Machine-learning estimates, not calculations

| Compound | Functional | Work of separation [J/m²] |
|---|---|---|
| ScSi(111)/Ni3P(110) | ML-estimated r2SCAN+rVV10 | 2.71 |
| R-3m LiCoO2(10-14) on Pnma LaInO3(100) | ML-estimated r2SCAN+rVV10 | 1.28 |